Surrogate-model predictions

1. monoclinic ZrO2, Zr monovacancy and substitutional Li on the Zr site side by side: ML-estimated HSE06 binding energy (positive if they attract) (Li_Zr(-3) + v_Zr(-4) → Li_Zr–v_Zr(-7)) -1.4 eV
2. 4H-SiC, Ag_Si-Be_Si complex: estimated HSE06 (remark: shallow levels aren't counted) transition level above valence band (-3/-4) 2.5 eV
3. β-Ga2O3, silver on the gallium site paired with copper replacing a gallium atom: ML-predicted HSE06 (remark: shallow levels aren't counted) thermodynamic -2/-3 level above the valence band 2.56 eV
4. monoclinic HfO2, complex of a C interstitial and a Na_i interstitial: estimated HSE06 Fermi-level-dependent binding energy at the host's own trapped hole's level -0.6 eV
5. GaSb, interstitial Ge in charge state +2, zinc-blende: estimated HSE06 rate-limiting migration barrier 1.16 eV
6. α-Al2O3, carbon replacing an aluminum atom paired with an extra, interstitial chlorine atom: ML-predicted HSE06 binding energy when E_F lies at the valence band's top 0.14 eV
7. zinc-blende GaAs, Ti on Ga's site next to a vacancy of As: ML-HSE06 complex binding energy for total charge 0 0.92 eV
8. InGaZnO4 (P2/m), Be_Zn-Sn_Ga complex, an ordered alloy: estimated HSE06 charge-neutral pair binding energy 0.11 eV